LaPdZnGa₂ (space group I4̄m2, no. 119) | ML-r2SCAN | ratio of absorption cross-section to particle volume for a small sphere suspended in water at wavelengths of 700 to 1350 nm: 6.22 μm²/μm³
Rb₂GeBr₂Cl₂ (space group I4/mmm, no. 139) | ML-r²SCAN+SOC | spin-splitting coefficient αVB: 0.0000 eV Å
U₂Ir₃Si₅ (space group Ibam, no. 72) | ML-r2SCAN | optical dielectric constant (imaginary part, 633 nm): 17.4
BaAg₂CuV₂O₈ (space group P1̄, no. 2) | ML-r2SCAN | 13 component of the elastic stiffness tensor in Voigt notation: 60 GPa
Mg14SMnO16 (space group Pmmm) | ML-r²SCAN+U | longitudinal acoustic velocity: 9.28 km/s
Sc₂In₃Ge (space group P6₃/mmc, no. 194) | ML-r2SCAN | B/G ratio: 3.09
MnAu₆Rh (space group Pcca, no. 54) | ML-r2SCAN | largest atomic magnetic moment: 4.3 Bohr magnetons
NbScO₄ (space group P2₁/c, no. 14) | ML-r²SCAN+U | F_vib including zero-point energy at 298 K: 44 meV atom⁻¹